compound	symmetry	system	method	remark	result
RbBH4	P42/nmc	-	ML-hybrid DFT (HSE06)	-	predicted band gap E_g 7.47 eV
monoclinic Eu₂In₈Fe₄Ni₃	Cc, monoclinic	-	ML-DFT (r2SCAN)	-	bare plasma frequency ω_pl 2.03 eV
monoclinic Y₂SiO₅(201̄)/cubic Li₂S(110) heterojunction	-	-	ML-r2SCAN+rVV10 with HSE06 band edges	-	valence band offset E_v(film) − E_v(substrate) -1.78 eV
β-Al0.5In0.25Ga1.25O3/β-Al1.25In0.25Ga0.5O3 on β-Al0.5Ga1.5O3(001)	-	-	an ML model of a dielectric-dependent hybrid + spin-orbit coupling	this method failed a lab check	conduction band offset E_c(second layer) − E_c(first layer) 0.48 eV
CoTl gate electrode on ZrO₂	-	-	ML-DFT (r2SCAN)	a learned potential made the glass; this method failed a lab check	effective gate work function φ_m,eff 4.01 eV
orthorhombic ordered Rb₀.₂Cs₀.₈F	Immm, orthorhombic	-	ML-r2SCAN+rVV10	-	m_h* 2.44 mₑ
orthorhombic ScPO₄	Cmcm, orthorhombic	N-on-O substitution (N_O)	ML-r2SCAN with HSE06 band edges	further charges may be stable	(0/−) level relative to the valence band maximum 2.44 eV
Sn₃Ir gate electrode on HfO₂, interfacial oxygen 2 nm⁻²	-	-	ML-DFT (r2SCAN)	a learned potential made the glass; this method failed a lab check	effective gate work function φ_m,eff 4.59 eV
orthorhombic RhPt₃Ge₂	Pmc2₁, orthorhombic	-	ML-DFT (r2SCAN)	-	formation enthalpy -0.43 eV per atom
orthorhombic MgSi₂Se₅(211) surface	Pmma, orthorhombic	-	ML-r2SCAN+rVV10	-	IP 5.75 eV
monoclinic Sr₂SnSiAs₄	C2/c, monoclinic	-	ML-DFT (r2SCAN)	without LO-TO splitting	highest phonon wavenumber at q = 0 (without LO–TO splitting) 394 1/cm
melt-quenched amorphous Ge–Sb–Te (6 at.% Ge, 19 at.% Sb and 75 at.% Te)	-	-	ML-r2SCAN+rVV10	a learned potential made the glass	mass density ρ_m 5.79 g/cm³